Estimates for ideal, clean interfaces

With ML-estimated r2SCAN+rVV10, we obtain for Pnma IrSi(101) on Fm-3m Al(111) a separation work of 2.71 J m⁻². With ML-estimated r2SCAN+rVV10, we obtain for Pm-3m SrMg(110) on Cmcm YGe3(010) a separation work of 2.23 J m⁻². With ML-estimated r2SCAN+rVV10, we obtain for a film of cubic Mo (110) on tetragonal ZrSiO4 (100) (remark: this method failed a lab check: work of separation) a separation work of 1.37 J m⁻². Calculations on a film of cubic V (100) on orthorhombic BaTiO3 (100) with ML-estimated r2SCAN+rVV10 (remark: this method failed a lab check: work of separation) yield a separation work of 3.2 J m⁻². With ML-estimated r2SCAN+rVV10, we obtain for P4/mmm FePt(001) on P-6m2 LiPd(10-10) a separation work of 3.82 J m⁻². Calculations on P-6m2 WC(10-10) on F-43m TmNiSb(100) with ML-estimated r2SCAN+rVV10 (remark: this method failed a lab check: work of separation) yield a separation work of 3.01 J m⁻². With ML-estimated r2SCAN+rVV10, we obtain for a film of hexagonal AuSn (10-10) on cubic Pt (111) a separation work of 2.63 J m⁻². Calculations on Bi(0001) on SrSnO3(001) (orthorhombic perovskite structure) with ML-estimated r2SCAN+rVV10 (remark: this method failed a lab check: a work of adhesion's change between two substrates) yield an ideal work of separation (W_sep) of 0.58 J m⁻². Calculations on a film of cubic VTc (111) on hexagonal WN (10-10) with ML-estimated r2SCAN+rVV10 yield a separation work of 3.35 J m⁻². Calculations on a film of trigonal Ni2In3 (01-11) on hexagonal LaZn5 (10-10) with ML-estimated r2SCAN+rVV10 yield a separation work of 2.27 J m⁻². With ML-estimated r2SCAN+rVV10, we obtain for a film of cubic TiRu (111) on orthorhombic SrCaSn (001) (remark: this method failed a lab check: work of separation) a separation work of 2.24 J m⁻². With ML-estimated r2SCAN+rVV10, we obtain for a film of cubic C (110) on trigonal Li2CeN2 (0001) a separation work of 1.12 J m⁻². Calculations on Pm-3n Mo3Ga(110) on I4/mcm Pt3Ge(112) with ML-estimated r2SCAN+rVV10 yield a separation work of 4.8 J m⁻². With ML-estimated r2SCAN+rVV10, we obtain for a film of tetragonal Mo2N (001) on monoclinic Co2Al9 (001) a separation work of 3.46 J m⁻². Calculations on a film of trigonal SiO2 (10-10) on trigonal SrMg2Sb2 (0001) with ML-estimated r2SCAN+rVV10 yield a separation work of 1.93 J m⁻². With ML-estimated r2SCAN+rVV10, we obtain for the MgTiO3 (10−14)–In (101) interface (remark: this method failed a lab check: a work of adhesion's change between two substrates) an ideal work of separation (W_sep) of 0.47 J m⁻². With ML-estimated r2SCAN+rVV10, we obtain for a film of hexagonal Be (0001) on cubic Rh (111) a separation work of 5.13 J m⁻². With ML-estimated r2SCAN+rVV10, we obtain for a film of cubic ZrMo2 (111) on cubic Cu3Au (111) a separation work of 3.89 J m⁻². With ML-estimated r2SCAN+rVV10, we obtain for a film of tetragonal V3B2 (100) on cubic KBr (100) (remark: this method failed a lab check: work of separation) a separation work of 0.79 J m⁻². Calculations on Fm-3m MgS(100) on R-3c LaAlO3(01-12) with ML-estimated r2SCAN+rVV10 yield a separation work of 1.13 J m⁻². Calculations on the VSi2 (11−21)–Os (0001) interface with ML-estimated r2SCAN+rVV10 (remark: this method has passed no lab check, and failed one on pairs that react) yield an ideal work of separation (W_sep) of 4.73 J m⁻². With ML-estimated r2SCAN+rVV10, we obtain for a film of tetragonal MnPt (110) on cubic Mo (111) a separation work of 3.9 J m⁻². Calculations on a film of tetragonal Pt2Si (100) on hexagonal Hf5Ge3 (10-11) with ML-estimated r2SCAN+rVV10 yield a separation work of 3.47 J m⁻². Calculations on a film of hexagonal Os (0001) on hexagonal ZnO (11-20) with ML-estimated r2SCAN+rVV10 (remark: this method failed a lab check: work of separation) yield a separation work of 2.02 J m⁻². Calculations on a film of tetragonal AlGaAs2 (100) [zincblende (110)] on cubic Gd2Ti2O7 (110) with ML-estimated r2SCAN+rVV10 yield a separation work of 0.8 J m⁻². With ML-estimated r2SCAN+rVV10, we obtain for NiAl(110) on Hf-ended SrHfO3(010) (orthorhombic perovskite structure) (remark: this method failed a lab check: a work of adhesion's change between two substrates) an ideal work of separation (W_sep) of 1.3 J m⁻². Calculations on a film of hexagonal TaSi2 (0001) on triclinic Fe3Al2Si3 (001) with ML-estimated r2SCAN+rVV10 (remark: this method failed a lab check: work of separation) yield a separation work of 4.24 J m⁻². Calculations on a film of cubic TbTe (100) on cubic RuAl (110) with ML-estimated r2SCAN+rVV10 yield a separation work of 2.12 J m⁻². Calculations on a film of cubic GeTe (111) on rhombohedral RbDyO2 (0001) with ML-estimated r2SCAN+rVV10 yield a separation work of 0.37 J m⁻². Calculations on Im-3m Li(110) on P4/mbm Nb3Si2(110) with ML-estimated r2SCAN+rVV10 yield a separation work of 2.34 J m⁻². With ML-estimated r2SCAN+rVV10, we obtain for a film of rhombohedral Bi3Se4 (0001) on tetragonal BaCu2O2 (100) (remark: this method failed a lab check: work of separation) a separation work of 0.58 J m⁻². With ML-estimated r2SCAN+rVV10, we obtain for a film of cubic Ni3Si (110) on hexagonal Mg (10-10) a separation work of 3.22 J m⁻².